Estimates for ideal, clean interfaces

According to ML-r2SCAN+rVV10, Im-3m Cr(100) on F-43m CdTe(100) (remark: this method failed a lab check: work of separation) has a separation work of 1.4 J m-2. According to ML-r2SCAN+rVV10, a Mo5Si3(100)/Tb(0001) stack has a separation work of 3.7 J m-2. At the ML-r2SCAN+rVV10 level, a NiSi2(111)/Fe3Al2Si4(010) stack shows a separation work of 3 J m-2. At the ML-r2SCAN+rVV10 level, a LaSb(100)/IrSi(101) stack shows a separation work of 1.7 J m-2. At the ML-r2SCAN+rVV10 level, Ag(001) in contact with Zr-terminated orthorhombic perovskite-structured SrZrO3(101) (remark: this method failed a lab check: a work of adhesion's change between two substrates) shows an ideal work of separation (W_sep) of 1 J m-2. At the ML-r2SCAN+rVV10 level, a ZrSiS(001)/ScAl3(100) stack shows a separation work of 1.3 J m-2. At the ML-r2SCAN+rVV10 level, a MoGe2(001)/tetragonal MoO2(100) stack shows a separation work of 1.7 J m-2. At the ML-r2SCAN+rVV10 level, Fm-3m ErSb(100) on Pm-3m LaMg(100) shows a separation work of 1.5 J m-2. According to ML-r2SCAN+rVV10, a Ta3AlC2(0001)/ThNi2(0001) stack has a separation work of 5 J m-2. At the ML-r2SCAN+rVV10 level, a HfGe2(010)/Sr3SnO(100) stack shows a separation work of 2 J m-2. At the ML-r2SCAN+rVV10 level, an YGa2(0001)/ScPt3(111) stack shows a separation work of 3.4 J m-2. At the ML-r2SCAN+rVV10 level, a CaWO4(001)/rhombohedral LaAlO3(10-14) stack shows a separation work of 1.2 J m-2.